Surrogate-model predictions

formula; space group; case; functional; remark; result
alpha-quartz SiO2; P3221; Be on Si's site next to interstitial Si; surrogate HSE06; shallow levels aren't counted; (2+/1+) defect level above the top of the valence band 1.07 eV
wurtzite GaN; -; H_i–Li_i complex; ML-predicted HSE06; -; complex binding energy (Fermi level in the middle of the gap, > 0 is attractive) -0.23 eV
wurtzite AlN; P6_3mc, #186; H_i–Mn_i complex; surrogate HSE06; shallow levels aren't counted; donor ionization energy (1+/0) 2.54 eV
zircon-type ZrSiO4; -; v_Zr–Be_i complex; ML-estimated HSE06; -; complex binding energy (Fermi level at the valence band maximum, > 0 is attractive) 1.06 eV
zinc-blende Si0.5Ge0.5; -; Hf_Ge–O_Si complex, ordered alloy structure; surrogate HSE06; shallow levels aren't counted; (2+/1+) defect level below the bottom of the conduction band 1.05 eV
theta-Al2O3; -; Cd_Al–Al_i complex; surrogate HSE06; -; complex binding energy (Cd_Al^{1-} + Al_i^{3+} → (Cd_Al–Al_i)^{2+}, > 0 is attractive) 2.4 eV
cubic Y2O3; -; C on O's site next to Mn on Y's site; ML-estimated HSE06; shallow levels aren't counted; (2+/1+) defect level above the top of the valence band 3.09 eV
tetragonal rutile SnO2; -; In_Sn–P_Sn complex; surrogate HSE06; -; complex binding energy (In_Sn^{1-} + P_Sn^{1+} → (In_Sn–P_Sn)^{0}, > 0 is attractive) 0.68 eV
fluorite-type CaF2; Fm-3m, #225; migration of the Sn interstitial, net charge 0; ML-r2SCAN; -; migration barrier 0.87 eV
anatase TiO2; I41/amd; K on Ti's site next to interstitial Ni; ML-predicted HSE06; shallow levels aren't counted; (2+/1+) defect level above the top of the valence band 0.97 eV
rhombohedral LaAlO3; R-3c, #167; Li_Al–Sn_Al complex; ML-estimated HSE06; -; complex binding energy (Li_Al^{0} + Sn_Al^{1+} → (Li_Al–Sn_Al)^{1+}, > 0 is attractive) 0.21 eV
β-Si3N4; P63/m; vacancy of N next to interstitial vanadium (V, which isn't a vacancy); estimated HSE06; shallow levels aren't counted; (3+/2+) defect level below the bottom of the conduction band 5.25 eV
fluorite-type CoSi2; Fm-3m, #225; diffusion of the Mg_Si-v_Si complex; ML-predicted r2SCAN; -; migration barrier 1.97 eV
monoclinic HfO2; P21/c; N on O's site next to N on O's site; ML-predicted HSE06; shallow levels aren't counted; (6+/4+) defect level below the bottom of the conduction band 5.2 eV
molybdenite (MoS2); P6_3/mmc, #194; N_S–Ni_i complex; ML-estimated HSE06; -; complex binding energy (N_S^{1-} + Ni_i^{0} → (N_S–Ni_i)^{1-}, > 0 is attractive) 0.47 eV
diamond-cubic Si; Fd-3m, #227; diffusion of the Sb_Si-v_Si complex, doubly positive; ML-predicted r2SCAN; -; migration barrier 1.59 eV
monoclinic ZrO2; -; Y_Zr–Zn_Zr complex; ML-predicted HSE06; -; complex binding energy (neutral defects, > 0 is attractive) 1.1 eV
3C-SiC; -; Pd_C–H_i complex; ML-estimated HSE06; shallow levels aren't counted; acceptor ionization energy (0/1-) 1.71 eV
monoclinic Ga2O3; -; Se_O–Si_Ga complex; ML-estimated HSE06; shallow levels aren't counted; (6+/5+) defect level above the top of the valence band 0.05 eV
2H-WSe2; P63/mmc; B on W's site next to interstitial H; ML-predicted HSE06; shallow levels aren't counted; (1-/2-) defect level above the top of the valence band 0.57 eV
bixbyite In2O3; Ia-3, #206; migration of the Ni interstitial, triply positive; estimated HSE06; -; migration barrier 1.06 eV
hexagonal La2O3; P-3m1, #164; Cl_i–Fe_i complex; ML-predicted HSE06; -; complex binding energy (Cl_i^{1-} + Fe_i^{2-} → (Cl_i–Fe_i)^{3-}, > 0 is attractive) 0.34 eV
BN; F-43m; Co migration by the interstitial mechanism, zinc-blende, charge +1; surrogate r2SCAN; -; migration barrier 1.29 eV
diamond-cubic C; Fd-3m, #227; diffusion of the K_C-v_C complex, singly negative; ML-HSE06; -; migration barrier 7.85 eV
HfZrO4; Pc; Sc on Zr's site next to Si on Zr's site, an ordered alloy; ML-predicted HSE06; -; complex binding energy (Fermi level at the host's own trapped hole's level, > 0 is attractive) 0.16 eV
zinc-blende ZnTe; -; Ni_Zn–H_i complex; ML-predicted HSE06; -; complex binding energy (Ni_Zn^{2-} + H_i^{1-} → (Ni_Zn–H_i)^{3-}, > 0 is attractive) -0.47 eV
zinc-blende InP; F-43m, #216; migration of the Mn interstitial, triply positive; ML-HSE06; -; migration barrier 1.2 eV
zinc-blende GaAs; F-43m, #216; Sn_Ga–Sr_Ga complex; surrogate HSE06; -; complex binding energy (neutral defects, > 0 is attractive) 1.53 eV
zinc-blende GaP; F-43m, #216; La_Ga–O_P complex; estimated HSE06; -; complex binding energy (neutral defects, > 0 is attractive) 1.15 eV
alpha-quartz GeO2; P3121; Cu on Ge's site next to Nb on Ge's site; ML-HSE06; shallow levels aren't counted; acceptor ionization energy (0/1-) 2.82 eV
BAs; F-43m; Ge migration by the vacancy mechanism, zinc-blende, on B's site, paired with a vacancy of B, charge 0; ML-r2SCAN; -; migration barrier 3.91 eV
InGaZnO4; P2/m; Be on Zn's site next to a vacancy of Zn, an ordered alloy; ML-predicted HSE06; -; complex binding energy (Be_Zn^{0} + v_Zn^{2-} → (Be_Zn–v_Zn)^{2-}, > 0 is attractive) 0.17 eV